Learned estimates of DFT results for known or invented materials (not simulated directly)

[ML-r²SCAN] Li2CdGeSeO3 in Cm: e⁻ polaron eff. mass = 0.391 mₑ
[ML-r²SCAN] Ba3ZnGe5O14 in P321, no. 150: e⁻ polaron eff. mass = 0.60 mₑ
[ML-r²SCAN] tristrontium tungstate in P2_1/c, no. 14: e⁻ polaron eff. mass = 2.09 mₑ
[ML-r²SCAN] CsNbGa2O6 in Pmn2_1, no. 31: e⁻ polaron eff. mass = 2.88 mₑ
[ML-r²SCAN] Na8SrPd3Se8 in Cmc2_1, no. 36: e⁻ polaron eff. mass = 1.12 mₑ
[ML-r²SCAN] CuNbSbO6 in P-1, no. 2: e⁻ polaron eff. mass = 4.6 mₑ
[ML-r²SCAN] LaBTe2SO6 in C2/m, no. 12: e⁻ polaron eff. mass = 4.5 mₑ
[ML-r²SCAN] Mg4Ta6N12S in I-43m, no. 217: e⁻ polaron eff. mass = 0.56 mₑ